According to ML-r2SCAN+rVV10 and r2SCAN, MgGaAlSe₄ (space group I-4) has a maximum TSM electromechanical coupling k² of 1.1 %.